* Ba4ZrTe6 (R-3c), at 300 K: ML-r²SCAN+rVV10 heat-capacity-weighted mean anharmonic linewidth relative to frequency (%) 1.88
* Zn(HCl)2(AsCl6)2 (P-1): ML-r²SCAN+rVV10 valence-band separation Ev1 − Ev2 0.012 eV
* Fe2LuTe4 (P-3m1): ML-DFT (r2SCAN) largest atomic magnetic moment 3.47 Bohr magnetons
* LaCsSi (P4/nmm): ML-DFT (r2SCAN) mass density 4.04 g/cm^3
* CaInSn2Te4 (P2/m): ML-r²SCAN+rVV10 smallest eigenvalue of the unscreened plasma frequency tensor 2.47 eV
* Ca3Si4BHN8 (C222): ML-DFT (r2SCAN) bulk modulus divided by modulus of rigidity 1.64
* CaGa3Cu2Pd2Pt4 (P63/mmc): ML-DFT (r2SCAN) bulk modulus B 147 GPa
* La3AlO6 (R-3): ML-DFT (r2SCAN) hole Fröhlich coupling constant 4.6